Output of a DFT surrogate for known or invented materials (not simulated directly)

Task: estimate the ML-r2SCAN+rVV10 result for SnSe monolayer on a HfSiS electrode.
Answer: work of adhesion W_adh for rigid separation 0.38 J/m^2